These calculated values have been blurred a little, so none is exact

Formula, Symmetry, System, Method, Remark, Result
quartz-type GeO2, -, Y(Ge) center, approximate DFT-HSE06, Y_Ge can rearrange into a lower defect; the host may rearrange around Y_Ge(+1), (0/+1) CTL above the VBM 1.37 eV
low quartz (SiO2), -, (C(Si)–v(O)) defect complex, approximate DFT-HSE06, C_Si–v_O(+2) may not be converged; C_Si–v_O(0) may not be converged; C_Si–v_O(0) has rearranged away from the named sites, (0/+2) CTL above the VBM 3.7 eV
alpha-Al2O3, -, (C(Al)–Mg(Al)) defect complex, approximate DFT-HSE06, -, association energy (> 0 is attractive) for C(Al)• + Mg(Al)′ → (C(Al)–Mg(Al))× 0.62 eV
cubic C, Fd-3m, (S(C)–H(i)) defect complex, approximate DFT-HSE06, -, association energy (> 0 is attractive) for Fermi energy at the valence band edge -0.92 eV